Surrogate-model predictions

Task: estimate the estimated r2SCAN+rVV10 result for a film of rhombohedral perovskite LaCuO<sub>3</sub>(11-20) on orthorhombic Na<sub>2</sub>PtO<sub>2</sub>(001) (remark: this method failed a lab check: work of separation).
Answer: work per unit area to separate the interface into two free surfaces 1.23 J/m2